Within ML-r2SCAN with HSE06 band edges, a substitutional Br impurity at the S site in Ca5SeS4 (space group C2/m) (remark: further charges may be stable) is found to have a transition level above valence band (+1/0) of 3.19 eV. Within ML-HSE06, a vacancy on the Bi sublattice in RhBiS (space group P2_13) (remark: further charges may be stable) is found to have a transition level above valence band (+1/0) of 0.47 eV. Within ML-r2SCAN with HSE06 band edges, a vacancy on the Cr sublattice in Cr9O14 (space group R32) (remark: further charges may be stable) is found to have a transition level above valence band (+1/0) of 0.74 eV. Within ML-r2SCAN with HSE06 band edges, a native O interstitial in VZnAgO4 (space group I-4) (remark: further charges may be stable) is found to have a transition level above valence band (+1/0) of 0.73 eV.